* crystalline AlN on amorphous HfO2: ML-r2SCAN (remark: a learned potential made the glass) unrelaxed work of separation 2.93 J/m²
* Sb3Y/a-ZrO2 interface: ML-r2SCAN (remark: a learned potential made the glass) unrelaxed work of separation 1.49 J/m²
* In3Au on amorphous SiO2: ML-r2SCAN (remark: a learned potential made the glass) unrelaxed work of separation 0.08 J/m²
* W3Re/a-ZrO2 interface: ML-r2SCAN (remark: a learned potential made the glass) unrelaxed work of separation 3.20 J/m²